{"compound": "a-Co70Fe21B9", "method": "ML-DFT (r2SCAN)", "remark": "a learned potential made the glass", "ρ [g/cm³]": 8.38}